Estimated by a model fitted to DFT

Compound & Space group & System & Method & Remark & Result \\
\hline
Al2O3 & R-3c & Cu migration by the interstitial mechanism, corundum, charge 0 & surrogate r2SCAN & - & rate-limiting migration barrier 1.31 eV \\
Hf0.5Zr0.5O2 in hafnia's polar orthorhombic form, with Hf and Zr in alternate (001) planes & - & single O atom replacing Hf adjacent to Mn on the Hf sublattice & surrogate HSE06 & shallow levels aren't counted & E(+2/+1) − E_VBM 1.08 eV \\
MgO & - & Cu(i) in the +2 charge state, rock-salt & ML-r2SCAN & - & long-range migration barrier 0.78 eV \\
m-HfO2 & - & Na atom occupying a Hf site next to a N_i interstitial & estimated HSE06 & shallow levels aren't counted & transition level above valence band (-4/-6) 4.26 eV \\
anatase TiO2 & - & nearest-neighbor pair of a Hf atom occupying a Ti site and F in place of one O atom & ML-HSE06 & - & energy released by the reaction F_O(+1) + Hf_Ti(0) → F_O–Hf_Ti(+1) -0.1 eV \\
monoclinic ZrO2 & - & Ba replacing a Zr atom next to a Fe atom occupying a Zr site & ML-estimated HSE06 & shallow levels aren't counted & transition level above valence band (0/-1) 1.23 eV \\
α-quartz SiO2 & - & V_Si-H_i pair & estimated HSE06 & - & binding energy (positive if they attract) (v_Si(-2) + H_i(-1) → v_Si–H_i(-3)) 4.68 eV \\
sinoite (Si2N2O) & - & complex of substitutional Cd on the Si site and substitutional P on the N site at nearest-neighbour separation & ML-predicted HSE06 & shallow levels aren't counted & ε(+1/0) − E_V 1.58 eV \\
ZnTe & - & diffusing Mn interstitials carrying total charge +2, zinc-blende & ML-predicted r2SCAN & - & diffusion barrier 0.57 eV \\
β-Si3N4 & - & C in place of one Si atom next to a Zr_Si substitution & ML-HSE06 & shallow levels aren't counted & energy of the -3/-4 transition above the valence band top 5.29 eV \\
cubic Y2O3 & - & Ni at an interstitial site as a nearest neighbour of a single C atom replacing Y & ML-HSE06 & - & pair binding energy at total charge -3 2.55 eV \\
wurtzite AlN & P63mc & Ga on Al's site next to interstitial vanadium (V, which isn't a vacancy) & ML-estimated DFT-HSE06 & - & association energy for (Ga$_{\mathrm{Al}}$–vanadium$_{\mathrm{i}}$)$^{1+}$ formed from Ga$_{\mathrm{Al}}^{0}$ + vanadium$_{\mathrm{i}}^{1+}$ (positive = bound) 0.12 eV \\
beta-Ga2O3 & - & S_O-Cl_i complex & ML-estimated HSE06 & - & binding energy (positive if they attract) (S_O(0) + Cl_i(0) → S_O–Cl_i(0)) 0.18 eV \\
rutile SnO2 & - & Ta at a site normally held by Sn and a single N interstitial on neighbouring sites & surrogate HSE06 & - & binding energy for E_F pinned at mid-gap -0.01 eV \\
4H-SiC & P63mc & Be_Si-Li_i complex & ML-HSE06 & shallow levels aren't counted & position of the 0/-1 level above the VBM 0.49 eV \\
cubic In2O3 & - & Be on the In site paired with a Mn_i interstitial & ML-estimated HSE06 & shallow levels aren't counted & (+1/0) level measured from the valence band maximum 2.5 eV \\